ML-r2SCAN gives BaGa2Sn9 (P6/mmm) a volume of 29.5 Å³/atom.

ML-r2SCAN predicts that Sc2In2S (P-4, #81) has a hydrostatic bulk modulus of 67 GPa.